Output of a DFT surrogate for real and hypothetical materials.

When the Zr2Ag/Si(111) contact is calculated with ML-DFT-r2SCAN, the interface energy per unit area is -0.96 J/m².
When SrMgInGe2 (I-4m2) is calculated with ML-DFT-r2SCAN, the predicted band gap is 0.00 eV.
We ran ML-DFT-HSE06 on As on S's site in AgAlP2S6 (Fdd2) (remark: further charges may be stable) and found that its (-/0) charge transition level above the VBM is 1.56 eV.
We ran ML-DFT-r2SCAN on a Ba2Sr4B2As3N3(101) slab (P4/mmm) (from the bulk band edges) and found that its ionisation energy is 2.44 eV.
We ran an ML model of a learned potential on a-Ge0.5Sr0.29Y0.21O0.923N0.455 and found that its density is 4.43 g/cm³.
We ran ML-DFT-r2SCAN on Hf2Pd on Ge(110) and found that its interface energy per unit area is 0.26 J/m².
When a RbMnBr2Cl(0001) slab (R-3m) (from the bulk band edges) is calculated with ML-DFT-HSE06, the ionisation energy is 6.86 eV.
We ran ML-HSE06 with spin–orbit coupling on the junction between In0.375Al0.625P and GaAs0.8125P0.1875, pseudomorphic on GaAs(001) (remark: this method failed a lab check) and found that its conduction band step from In0.375Al0.625P to GaAs0.8125P0.1875 is 0.06 eV.
When I-42m Cu2CdGeTe4(110) on I-42d MgSiAs2(110) is calculated with ML-r2SCAN+rVV10 (remark: this method failed a lab check), the work of separation is 0.76 J/m².
We ran ML-r2SCAN+rVV10 with HSE06 band edges on Pm-3m TbHg(111) on F-43m SiGe(110) (remark: this method failed a lab check; 4f levels left out) and found that its n-type SBH is 0.73 eV.
When interstitial W in W7Se6S8 (P-62c) (in the growth that favours it most) is calculated with ML-r2SCAN+rVV10 with HSE06 band edges (remark: further charges may be stable), the formation energy with the Fermi level at midgap is 4.76 eV.
When the point defect Al_{Zn} in ordered Sr5Mg2.5Zn1.5NiTe10 (I-4) is calculated with ML-DFT-HSE06 (remark: further charges may be stable), the (0/+) charge transition level above the VBM is 1.36 eV.
We ran ML-r2SCAN+rVV10 on Ir3Si4(100)/Be2C(111) (remark: this method failed a lab check) and found that its work of separation is 1.78 J/m².
When the Sr-Zr-Pd-Zn compound SrZrPd2Zn2 (P-3m1) is calculated with ML-DFT-r2SCAN, the plasma energy ħω_p is 4.23 eV.
We ran ML-r2SCAN+rVV10 on ordered Ga0.5Al0.5Te (I4/mcm) and found that its hole mass is 0.38 m0.
When BaGaN (barium gallium nitride) (P4/nmm) is calculated with ML-DFT-HSE06, the predicted band gap is 0.00 eV.
When NaInGa2Te5 (sodium indium gallium telluride) (Fdd2) is calculated with ML-r2SCAN+rVV10, the B0 is 24.5 GPa.
When CrCoP2 (chromium cobalt phosphide) (P63/mmc) is calculated with ML-DFT-r2SCAN, the B0 is 154 GPa.
When the point defect Li_{Zn} in ZnSnP2 (zinc tin phosphide) (I-42d) (optimal growth conditions for forming the defect) is calculated with ML-r2SCAN with HSE06 band edges (remark: further charges may be stable), the formation energy with the Fermi level at midgap is 0.37 eV.
When the (01-12) surface of Na3HfRuO6 (R-3c) (from the bulk band edges) is calculated with ML-DFT-HSE06, the ionisation energy is 5.08 eV.
When a-Si0.75Mg0.25O0.184N1.044 is calculated with ML-r2SCAN with HSE06's shift (remark: a learned potential made the glass; this method failed a lab check), the predicted optical band gap (Tauc) is 4.62 eV.
When a VTe2 contact to monolayer BiOBr is calculated with ML-r2SCAN+rVV10 with HSE06 band edges (remark: this method failed a lab check), the n-type SBH is -0.01 eV.
When AgPb2Nb3O10 (silver lead niobium oxide) (P-1) is calculated with ML-DFT-r2SCAN, the hole mass is 4.5 m0.
When the junction between KTa0.25Sb0.75O3 and BaSnO3, pseudomorphic on KTa0.75Sb0.25O3(001) is calculated with an ML model of a dielectric-dependent hybrid with spin–orbit coupling (remark: this method failed a lab check), the valence band step from BaSnO3 to KTa0.25Sb0.75O3 is 0.02 eV.
We ran ML-DFT-r2SCAN on MnFeSi2F12 (Fdd2) and found that its hole mass is 48 m0.
When HoPtSi (holmium platinum silicide) (Pnma) is calculated with ML-DFT-r2SCAN, the B0 is 146 GPa.
When the CuAl/H-terminated diamond(111) contact is calculated with ML-r2SCAN with HSE06 band edges (remark: this method failed a lab check), the n-type SBH is 4.83 eV.
When the junction between In0.625Ga0.375P and In0.125Ga0.875As, pseudomorphic on ZnSe(001) is calculated with ML-HSE06 with spin–orbit coupling (remark: this method failed a lab check), the valence band step from In0.125Ga0.875As to In0.625Ga0.375P is -0.49 eV.
When Y2Sc6Al3Hg3As3S15 (Pca21) is calculated with ML-r2SCANh, the static dielectric constant is 16.7.
When amorphous As41Ga10Te29Se20 is calculated with an ML model of a learned potential, the density is 4.94 g/cm³.
We ran ML-DFT-r2SCAN on the (001) surface of HfCr5C3 (C2/m) and found that its WF is 3.99 eV.
When a Pd3Sn(111)/CaMg2Sb2(0001) stack is calculated with ML-r2SCAN+rVV10 with HSE06 band edges (remark: this method failed a lab check), the n-type SBH is 0.71 eV.